Estimates, from a fitted model

For each compound: ML-estimated thermal conductivity [W/(m K)]; ML-estimated average atomic volume [Å³ per atom]; ML-estimated Debye temperature [K]; ML-estimated formation enthalpy [eV atom⁻¹]; ML-estimated modulus of elasticity [GPa]
CdSe0.96S0.04: 4.75 27.9 183 -0.73 42.9
LiLa0.98Er0.02F4: 3.84 12.77 371 -4.07 84
Ta2PdO6: 7.0 11.83 426 -2.54 212
Cu3NbS2.1Se1.9: 2.92 21.2 268 -0.65 65
La3Al5O12: 6.8 12.21 576 -3.62 203
Er0.01F4LiY0.99: 5.6 11.95 429 -4.06 92
Pr3Sb7Os3: 6.5 23.6 238 -0.61 116
Sr3Al0.2Ga0.8Sb3: 1.02 33.4 216 -0.97 53
Sm0.96Pr0.04In3S6: 0.98 22.1 271 -1.15 74
PrFe4Bi12: 2.11 25.5 165 -0.05 68
YS4Pt3: 7.5 18.72 239 -0.94 85
Yb0.08Sc0.92BO3: 13.4 10.33 659 -3.36 200
CuCo0.22Sn1.78S4: 1.25 20.6 274 -0.50 68
KMgMnSiAs3: 2.18 24.5 240 -0.56 48.6
Rb0.04Ag0.96Cl: 0.63 22.0 155 -0.70 20.3
Ge3Sb4: 7.0 27.7 218 0.03 55
Ba3In15Fe2 (P4/mbm): 10.6 26.4 194 -0.26 63
In2Sb3H3O9: 1.73 13.34 275 -1.43 60
YbYO3: 4.39 13.86 439 -3.87 193
Eu4N2O: 1.96 19.71 282 -1.70 104
RbSi2P3: 6.0 23.4 324 -0.49 59
Mg2Ge0.74Si0.26: 3.90 21.6 497 -0.33 106
orthorhombic Ga2PbO5 (Pnnm, No. 58): 3.77 12.44 396 -1.73 157
Cu3NbS3.7Se0.3: 3.19 20.4 289 -0.70 64
SnSb2: 14.5 29.0 200 -0.07 58
Li5SbS4: 1.66 18.51 329 -1.18 46.1
GeBaO2: 1.97 18.63 269 -2.30 70
Rb0.3Cs0.7Br: 0.74 39.8 144 -2.09 20.5
BaZr4(AsS4)6: 1.46 24.7 229 -0.83 33.9
Cr4Fe2Sn3Te14: 1.17 27.0 177 -0.30 48.9
BaSr3AlGe2P5: 1.10 25.6 299 -0.96 74
Cs3Ta4Zn3Co2F33: 1.05 15.30 253 -3.10 47.1